# Neural-network predictions

| formula | symmetry | theory | remark | maximum zone-center phonon frequency (no LO-TO splitting) [cm^-1] |
|---|---|---|---|---|
| Ni(NO3)2 (nickel dinitrate) | C2/c | ML-r²SCAN+U | without LO-TO splitting | 1570 |
| Ac2LuCrO6 | P21/c | ML-r²SCAN+U | without LO-TO splitting | 687 |
| VCrP7Rh7O8 | P63/mmc | ML-r²SCAN | without LO-TO splitting | 715 |
| MgV4O10 | P1 | ML-r²SCAN+U | without LO-TO splitting | 990 |
| ZnCdSn2As4 | I-4 | ML-r²SCANh | without LO-TO splitting | 238 |
| BaSr3Cd4Te6O2 | I41/amd | ML-r²SCAN | without LO-TO splitting | 451 |
| Na2Zr3O6(O2) | P21/m | ML-r²SCAN0 | without LO-TO splitting | 978 |
| Na2CdSiSe4 | P-421c | ML-r²SCAN | without LO-TO splitting | 425 |